# Machine-learning estimates for real and hypothetical materials (not calculations)

1. amorphous Ge67Mg26Y7 oxynitride with 22% N: an ML model of a learned potential density ρ 3.85 g/cm3
2. a-Se$_{0.53}$As$_{0.4}$Sb$_{0.07}$: an ML model of a learned potential density ρ 4.41 g/cm3